At the ML-r2SCAN+rVV10 level, V_Cd⁰ in ordered Cd0.75Zn0.25Se (I-42m, #121) (cadmium chemical potential at its upper limit) shows a defect formation energy of 3.64 eV. At the ML-r2SCAN meta-GGA level, a neutral Pd vacancy in Pd3Cr4 (I4/mmm) (Pd-rich) shows a defect formation energy of 1.79 eV. At the ML-r2SCAN meta-GGA level, V_Ga⁰ in Mg3Ga2N4 (magnesium gallium nitride) (P42/n, #86) (gallium chemical potential at its upper limit) shows a defect formation energy of 5.44 eV. According to ML-r2SCAN meta-GGA, a neutral Sn vacancy in Ba9Sr3InFe5Sn (P-4) (Sn-rich) has a defect formation energy of 2.19 eV. At the ML-HSE06+D3 level, v_S⁰ in GeV2S5 (C2/m, #12) (sulfur chemical potential at its upper limit) shows a defect formation energy of 1.47 eV. At the ML-r2SCAN+rVV10 level, V_Ag⁰ in AgZn2InS4 (silver zinc indium sulfide) (Cm, #8) (silver chemical potential at its upper limit) shows a defect formation energy of 0.67 eV. According to ML-r2SCAN meta-GGA, V_Cu⁰ in Cu2SrS3 (copper strontium sulfide) (I212121, #24) (copper chemical potential at its upper limit) has a defect formation energy of 0.92 eV. According to ML-r2SCAN meta-GGA, V_O⁰ in K2PbP4O12 (I-4, #82) (oxygen chemical potential at its upper limit) has a defect formation energy of 4.03 eV. According to ML-r2SCAN+rVV10, a neutral P vacancy in ScHfP2 (I41/amd) (P-rich) has a defect formation energy of 3.87 eV. At the ML-r2SCAN meta-GGA level, V_Si⁰ in SrIn3Si2 (strontium indium silicide) (R-3m, #166) (silicon chemical potential at its upper limit) shows a defect formation energy of 0.57 eV. According to ML-r2SCAN meta-GGA, V_O⁰ in Bi12TiO20 (bismuth titanium oxide) (I23, #197) (oxygen chemical potential at its upper limit) has a defect formation energy of 3.33 eV. At the ML-r2SCAN meta-GGA level, V_Te⁰ in manganese ditelluride (MnTe2) (Pa-3, #205) (tellurium chemical potential at its upper limit) shows a defect formation energy of 1.35 eV. According to ML-r2SCAN meta-GGA, V_Sr⁰ in strontium peroxide (SrO2) (R-3m, #166) (strontium chemical potential at its upper limit) has a defect formation energy of 7.62 eV. At the ML-r2SCAN meta-GGA level, V_O⁰ in Ca3CrO4 (calcium chromium oxide) (Pmmm, #47) (oxygen chemical potential at its upper limit) shows a defect formation energy of 6.08 eV. At the ML-r2SCAN+U level, V_O⁰ in LiBiP2O7 (C2, #5) (oxygen chemical potential at its upper limit) shows a defect formation energy of 4.28 eV. At the ML-r2SCAN meta-GGA level, V_O⁰ in Ba2SiO3 (Immm, #71) (oxygen chemical potential at its upper limit) shows a defect formation energy of 5.74 eV.